ordered K0.375Na0.625H in Pc by ML-r²SCAN+rVV10 → electron effective mass m* 0.7 m_0
Si8C3Cl22 in C2 by ML-HSE06 hybrid DFT → estimated band gap 5.5 eV
In(SeO3)F in P2_1/c by ML-r²SCAN and r²SCAN+rVV10 → clamped-ion dielectric permittivity ε(∞) 3.3
Ca3Hf2Mg3Zr4N12 in P-1, absolute temperature 300 K by ML-r2SCAN meta-GGA → κL (isotopically pure) 7 W/mK